Estimated by a model fitted to DFT

estimated r²SCAN+rVV10 predicts that Pbam Ti9Se2(010) on R-3m BaNiF6(10-10) (remark: this method failed a lab check: work of separation) has an interface separation energy of 4.1 J m-2.
estimated r²SCAN+rVV10 gives zinc silicon arsenide (100) with a fcc cobalt(100) overlayer (remark: this method failed a lab check: work of separation) an interface separation energy of 2.34 J m-2.
estimated r²SCAN+rVV10 gives BaMoO3(100) with a bcc tungsten(100) overlayer an interface separation energy of 3.63 J m-2.
estimated r²SCAN+rVV10 predicts that F-43m ScAuSn(110) on Pnma LaGaO3(001) has an interface separation energy of 1.63 J m-2.
estimated r²SCAN+rVV10 predicts that zinc(0001) on an antimony trioxide (100) (valentinite structure) substrate (remark: this method failed a lab check: a work of adhesion's change between two substrates) has a work of interfacial separation per unit area of 0.19 J m-2.
estimated r²SCAN+rVV10 gives strontium bismuth tantalate (100) with a NaErS2(10-14) overlayer an interface separation energy of 1.1 J m-2.
estimated r²SCAN+rVV10 gives pentaniobium trisilicide (110) with an YPt3(111) overlayer an interface separation energy of 3.96 J m-2.
estimated r²SCAN+rVV10 predicts that titanium dioxide (110) (P4_2/mnm) with a Nb3B2(110) overlayer (remark: this method failed a lab check: work of separation) has an interface separation energy of 2.93 J m-2.
estimated r²SCAN+rVV10 gives scandium tantalate (110) with an iridium trifluoride (10-14) overlayer an interface separation energy of 2.66 J m-2.
estimated r²SCAN+rVV10 predicts that P4/mmm CuAu(001) on I-4 ZnIn2Se4(100) (remark: this method failed a lab check: work of separation) has an interface separation energy of 1.45 J m-2.
estimated r²SCAN+rVV10 predicts that calcium peroxide (001) with a lanthanum oxyorthosilicate (010) overlayer has an interface separation energy of 0.68 J m-2.
estimated r²SCAN+rVV10 predicts that ThIr5(0001) with a ruthenium diboride (100) overlayer has an interface separation energy of 5.25 J m-2.
estimated r²SCAN+rVV10 gives ScPdSb(110) with a KLaO2(10-14) overlayer an interface separation energy of 1.03 J m-2.
estimated r²SCAN+rVV10 predicts that Ti3O(0001) with a gold(111) overlayer has an interface separation energy of 4.74 J m-2.
estimated r²SCAN+rVV10 gives yttrium monosilicide (010) with a Hf3AlN(001) overlayer an interface separation energy of 1.9 J m-2.
estimated r²SCAN+rVV10 gives titanium digermanide (010) with a lithium(111) overlayer an interface separation energy of 1.93 J m-2.
estimated r²SCAN+rVV10 gives cobalt monoboride (210) with a TiW(111) [bcc (111)] overlayer an interface separation energy of 4.49 J m-2.
estimated r²SCAN+rVV10 gives Sr3SnO(100) with a TaNi2(001) overlayer an interface separation energy of 2.33 J m-2.
estimated r²SCAN+rVV10 gives rhenium(0001) with an YNi2(110) overlayer an interface separation energy of 4.24 J m-2.
estimated r²SCAN+rVV10 gives SrCuAs(11-20) with a chromium aluminum carbide (0001) overlayer (remark: this method failed a lab check: work of separation) an interface separation energy of 2.6 J m-2.
estimated r²SCAN+rVV10 gives KNdTe2(10-14) with a zirconium carbide (100) overlayer (remark: this method failed a lab check: work of separation) an interface separation energy of 0.69 J m-2.
estimated r²SCAN+rVV10 predicts that CuPd(110) on a sodium fluoride (110) (rock salt structure) substrate (remark: this method failed a lab check: a work of adhesion's change between two substrates) has a work of interfacial separation per unit area of 0.66 J m-2.
estimated r²SCAN+rVV10 gives NbGa3(101) with a PrMg(100) overlayer an interface separation energy of 2.87 J m-2.
estimated r²SCAN+rVV10 predicts that rhombohedral lanthanum aluminate (10-14) with a gadolinium oxide (110) overlayer has an interface separation energy of 1.71 J m-2.